trigonal KBaScBr6 (space group P-31c) / ML-r²SCAN+rVV10 / hole density of states mass 11.1 m_e
Te6Ir3Pd2W3 (space group Pmma) / ML-r2SCAN / spin polarisation at Fermi level 5 %
monoclinic K4Mn15S21 (space group C2/m) / ML-r2SCAN / states at Fermi level 0.244 per eV per atom
monoclinic Th2(GdO4)(PO4) (space group P2_1/c) / ML-r²SCAN shifted to the HSE06 gap / refractive index at long wavelengths 1.89
cubic ordered In0.25Al0.75P (space group P-43m) / ML-r2SCAN / size of hydrostatic d 0.00 pC/N
cubic GaB3P4 (space group P-43m) / ML-r2SCAN / widest phonon gap 74 cm-1
NiIn(BO3)2 (space group P-1) / ML-r²SCAN+U / Young's modulus 212 GPa
monoclinic Sc4Hf8Ta4C15 (space group P2/m) / ML-r2SCAN / reflectance (550 nm) 39.9 %